Estimated by a model fitted to DFT

When a pair made of a substitutional Al impurity and a substitutional Co impurity (AlGe–CoGe) in germanium (Ge) is calculated with estimated HSE06 hybrid DFT, the binding energy E$_{b}$ for $\mathrm{Al_{Ge}}^{-}$ + $\mathrm{Co_{Ge}}^{0}$ + h⁺ ⇌ ($\mathrm{Al_{Ge}}$–$\mathrm{Co_{Ge}}$)$^{0}$ (> 0 is attractive) is 0.25 eV.
We ran estimated HSE06 hybrid DFT on a pair made of substitutional Sn on the Zn site and a Zn antisite on the Ga site (SnZn–ZnGa) in IGZO (InGaZnO$_{4}$) (P2/m) (ordered alloy) and found that its binding energy E$_{b}$ for $\mathrm{Sn_{Zn}}^{2+}$ + $\mathrm{Zn_{Ga}}^{-}$ ⇌ ($\mathrm{Sn_{Zn}}$–$\mathrm{Zn_{Ga}}$)$^{+}$ (> 0 is attractive) is 0.81 eV.